ML-HSE06 + spin-orbit coupling predicts that the Ga0.5In0.5P/Al0.8125In0.1875As interface, (110) orientation, at the in-plane lattice constant of GaSb (remark: this method failed a lab check) has a valence band offset of In0.5Ga0.5P with respect to In0.1875Al0.8125As of 0.1 eV.
ML-HSE06 + spin-orbit coupling gives the Al0.875In0.125Sb/Ga0.1875In0.8125As interface, (001) orientation, at the in-plane lattice constant of GaAs (remark: this method failed a lab check) a valence band offset of In0.125Al0.875Sb with respect to In0.8125Ga0.1875As of 0.6 eV.
ML-HSE06 + spin-orbit coupling predicts that the InAs/Al0.5Ga0.5As0.8125Sb0.1875 interface, (001) orientation, at the in-plane lattice constant of InP (remark: this method failed a lab check) has a valence band offset of InAs with respect to Al0.5Ga0.5As0.8125Sb0.1875 of 0.1 eV.
ML-HSE06 + spin-orbit coupling gives InAs/In0.6875Ga0.3125As on InP(110) (remark: this method failed a lab check) a valence band offset of InAs with respect to In0.6875Ga0.3125As of 0.1 eV.